Surrogate-model predictions for real and hypothetical materials (not first-principles results)

crystal & symmetry & system & method & remark & result \\
\hline
a-B2Ca2O5 on a GaP substrate & - & - & ML-r2SCAN with hybrid band edges & a learned potential made the glass; this method failed a lab check & conduction band discontinuity (barrier for electrons) 2.1 eV \\
amorphous Zr0.9Mg0.1O1.9 on GaN & - & - & ML-r2SCAN with hybrid band edges & a learned potential made the glass; this method failed a lab check & conduction band discontinuity (barrier for electrons) 1.4 eV \\
cubic TiRu(110)/rock-salt NaI(100) interface, lattice match 2 & - & - & ML-r2SCAN+rVV10 with HSE06 band edges & this method failed a lab check & electron barrier height 1.0 eV \\
tetragonal MnF2(100) grown on orthorhombic YF3(010) & - & - & ML-r2SCAN+rVV10 & this method failed a lab check & W_sep 0.9 J m⁻² \\
amorphous arsenic-antimony-sulfur (31 at.% As, 17 at.% Sb and 52 at.% S) & - & - & an ML model of a learned potential & - & density (d) 3.6 g cm⁻³ \\
tetragonal CuSc4O8 & I4/m & (001)-oriented surface & ML-r²SCAN & - & workfunction 6.0 eV \\
interface of SrxCa1−xHfO3 (x = 0.5) with SrHfxTi1−xO3 (x = 0.25) grown on SrTi0.5Ge0.5O3(001) & - & - & an ML model of a dielectric-dependent hybrid + spin-orbit coupling & this method failed a lab check & conduction band step from Sr0.5Ca0.5HfO3 to SrHf0.25Ti0.75O3 -2.3 eV \\
Na2La2Se3S & R-3m & - & ML-r2SCAN+rVV10 & without LO-TO splitting & highest phonon wavenumber at q = 0 (without LO–TO splitting) 232 1/cm \\